Estimated by a model fitted to DFT

With surrogate r2SCAN+rVV10, we obtain for the V3B4(001)/IrGe4(10-11) interface an ideal work of separation (W_sep) of 3.5 J/m^2. With surrogate r2SCAN+rVV10, we obtain for the Zr3Te(110)/Y2BiO2(001) interface an ideal work of separation (W_sep) of 3.2 J/m^2. Calculations on the PtSb(10-11)/TaNi3(010) interface with surrogate r2SCAN+rVV10 yield an ideal work of separation (W_sep) of 3.6 J/m^2. Calculations on the CaMgC2O6(10-14)/MgPdF6(01-12) interface with surrogate r2SCAN+rVV10 yield an ideal work of separation (W_sep) of 0.6 J/m^2. With surrogate r2SCAN+rVV10, we obtain for the FeS2(100)/Rb2PtC2(10-10) interface an ideal work of separation (W_sep) of 0.5 J/m^2. Calculations on the Ti2AlN(0001)/ferroelectric orthorhombic HfO2(110) interface with surrogate r2SCAN+rVV10 (remark: this method failed a lab check: work of separation) yield an ideal work of separation (W_sep) of 2.8 J/m^2. With surrogate r2SCAN+rVV10, we obtain for the Nb3Te(110)/LiBr(100) interface (remark: this method failed a lab check: work of separation) an ideal work of separation (W_sep) of 0.7 J/m^2. Calculations on the TiRe(111)/TaC(100) interface with surrogate r2SCAN+rVV10 yield an ideal work of separation (W_sep) of 4.1 J/m^2. With surrogate r2SCAN+rVV10, we obtain for the NiAl(110)/Ce2N2Se(01-11) interface (remark: this method failed a lab check: work of separation) an ideal work of separation (W_sep) of 1.6 J/m^2. Calculations on the Y2C(10-14)/SiSe2(010) interface with surrogate r2SCAN+rVV10 (remark: this method failed a lab check: work of separation) yield an ideal work of separation (W_sep) of 2.1 J/m^2. Calculations on the LaCd(110)/FePt(001) interface with surrogate r2SCAN+rVV10 yield an ideal work of separation (W_sep) of 3.2 J/m^2. Calculations on the ScSi(010)/cubic LaAlO3(110) interface with surrogate r2SCAN+rVV10 (remark: this method failed a lab check: work of separation) yield an ideal work of separation (W_sep) of 1.9 J/m^2. With surrogate r2SCAN+rVV10, we obtain for the RbAlF4(100)/TcP3(100) interface an ideal work of separation (W_sep) of 0.5 J/m^2. With surrogate r2SCAN+rVV10, we obtain for the AuSn(10-10)/ThCl4(101) interface (remark: this method failed a lab check: work of separation) an ideal work of separation (W_sep) of 0.3 J/m^2. With surrogate r2SCAN+rVV10, we obtain for Fm-3m Cu(111) on I4/mcm Ta2Si(112) an ideal work of separation (W_sep) of 3.7 J/m^2. With surrogate r2SCAN+rVV10, we obtain for the Bi2Se3(0001)/Ag2O3(110) interface an ideal work of separation (W_sep) of 1.3 J/m^2.